Properties predicted by machine learning for materials that may not exist (not calculations)

Q: What does ML-r2SCAN+rVV10 give for amorphous Lu36Ni33Ge18Nb13 oxide (remark: a learned potential made the glass)?
A: The modulus of elasticity in tension is 100 GPa.

Task: estimate the ML-HSE06 hybrid DFT result for MgH<sub>4</sub>S<sub>2</sub>I<sub>2</sub> (space group Cmm2, No. 35).
Answer: clamped-ion dielectric permittivity ε(∞) 3.33

Task: estimate the ML-r2SCAN meta-GGA result for InMg<sub>3</sub> (space group P6<sub>3</sub>/mmc, No. 194).
Answer: electron-phonon resistivity at 300 K 9.7 μΩ-cm

Q: What does ML-HSE06 hybrid DFT give for C<sub>9</sub>H<sub>24</sub>Cl<sub>2</sub>N<sub>2</sub>O (space group P-1, No. 2)?
A: The predicted bandgap is 6.86 eV.